Output of a DFT surrogate for real and hypothetical materials:

When ML SnSe2/Rh(110) is calculated with ML-r²SCAN+rVV10 with HSE06 band edges (remark: this method failed a lab check), the ΦBn is 0.26 eV.
We ran ML-r²SCAN+rVV10 with HSE06 band edges on ML PdS2/Nb2CS2 (remark: this method failed a lab check) and found that its ΦBn is 1.51 eV.
We ran ML-r²SCAN+rVV10 with HSE06 band edges on monolayer MoSe2 on Mg(0001) (remark: this method failed a lab check) and found that its ΦBn is 0.54 eV.
We ran ML-r²SCAN+rVV10 with HSE06 band edges on ML BiOI/Pt3Sn(111) (remark: this method failed a lab check) and found that its ΦBn is 0.02 eV.
We ran ML-r²SCAN+rVV10 with HSE06 band edges on ML PdSe2/Pt(111) (remark: this method failed a lab check) and found that its ΦBn is 1.05 eV.
We ran ML-r²SCAN+rVV10 with HSE06 band edges on ML PtS2/ZrSiS (remark: this method failed a lab check) and found that its ΦBn is 0.72 eV.
We ran ML-r²SCAN+rVV10 with HSE06 band edges on ML BiOI/Zn(0001) (remark: this method failed a lab check) and found that its ΦBn is -0.33 eV.
We ran ML-r²SCAN+rVV10 with HSE06 band edges on ML GaS/Ru(0001) (remark: this method failed a lab check) and found that its ΦBn is 0.82 eV.
We ran ML-r²SCAN+rVV10 with HSE06 band edges on monolayer MoTe2 on Td-WTe2 (remark: this method failed a lab check) and found that its ΦBn is 0.97 eV.
We ran ML-r²SCAN+rVV10 with HSE06 band edges on ML PtTe2/RhTe2 (remark: this method failed a lab check) and found that its ΦBn is 0.74 eV.
When monolayer Sb2Te3 on NiAl(110) is calculated with ML-r²SCAN+rVV10 with HSE06 band edges (remark: this method failed a lab check), the ΦBn is -0.26 eV.
When ML HfSe2/Pd(111) is calculated with ML-r²SCAN+rVV10 with HSE06 band edges (remark: this method failed a lab check), the ΦBn is 0.40 eV.
When monolayer GaSe on ZrC(100) is calculated with ML-r²SCAN+rVV10 with HSE06 band edges (remark: this method failed a lab check), the ΦBn is 0.51 eV.
When ML GaS/Ir(100) is calculated with ML-r²SCAN+rVV10 with HSE06 band edges (remark: this method failed a lab check), the ΦBn is 1.04 eV.
We ran ML-r²SCAN+rVV10 with HSE06 band edges on monolayer SnSe on Zn(10-10) (remark: this method failed a lab check) and found that its ΦBn is 0.74 eV.
We ran ML-r²SCAN+rVV10 with HSE06 band edges on monolayer WSi2N4 on Co(0001) (remark: this method failed a lab check) and found that its ΦBn is 1.01 eV.
We ran ML-r²SCAN+rVV10 with HSE06 band edges on ML WSi2N4/NbS2 (remark: this method failed a lab check) and found that its ΦBn is 2.39 eV.
We ran ML-r²SCAN+rVV10 with HSE06 band edges on monolayer MoSSe (Se side down) on Al(110) (remark: this method failed a lab check) and found that its ΦBn is 0.59 eV.
We ran ML-r²SCAN+rVV10 with HSE06 band edges on ML GeS/RhTe2 (remark: this method failed a lab check) and found that its ΦBn is 1.71 eV.
We ran ML-r²SCAN+rVV10 with HSE06 band edges on ML ZrSe2/RuO2(110) (remark: this method failed a lab check) and found that its ΦBn is 0.57 eV.
When ML phosphorene/Tl(0001) is calculated with ML-r²SCAN+rVV10 with HSE06 band edges (remark: this method failed a lab check), the ΦBn is 0.29 eV.
When monolayer ZrNCl on Ir(110) is calculated with ML-r²SCAN+rVV10 with HSE06 band edges (remark: this method failed a lab check), the ΦBn is 0.12 eV.
We ran ML-r²SCAN+rVV10 with HSE06 band edges on ML HfSe2/Pd(110) (remark: this method failed a lab check) and found that its ΦBn is 0.40 eV.
We ran ML-r²SCAN+rVV10 with HSE06 band edges on monolayer BiOCl on Sn(101) (remark: this method failed a lab check) and found that its ΦBn is -0.25 eV.
When ML PbI2/Rh(110) is calculated with ML-r²SCAN+rVV10 with HSE06 band edges (remark: this method failed a lab check), the ΦBn is 0.86 eV.
When ML ZrSe2/Co(10-10) is calculated with ML-r²SCAN+rVV10 with HSE06 band edges (remark: this method failed a lab check), the ΦBn is 0.30 eV.
When monolayer GeS on Pd(100) is calculated with ML-r²SCAN+rVV10 with HSE06 band edges (remark: this method failed a lab check), the ΦBn is 0.99 eV.
When monolayer SnSe on Pt(111) is calculated with ML-r²SCAN+rVV10 with HSE06 band edges (remark: this method failed a lab check), the ΦBn is 0.87 eV.
When monolayer WSSe (Se side down) on Zr(0001) is calculated with ML-r²SCAN+rVV10 with HSE06 band edges (remark: this method failed a lab check), the ΦBn is 0.73 eV.
When ML PdSe2/ZrN(100) is calculated with ML-r²SCAN+rVV10 with HSE06 band edges (remark: this method failed a lab check), the ΦBn is 0.93 eV.
We ran ML-r²SCAN+rVV10 with HSE06 band edges on ML PbI2/PdTe2 (remark: this method failed a lab check) and found that its ΦBn is 0.51 eV.
When ML PtTe2/ZrSiSe is calculated with ML-r²SCAN+rVV10 with HSE06 band edges (remark: this method failed a lab check), the ΦBn is 0.92 eV.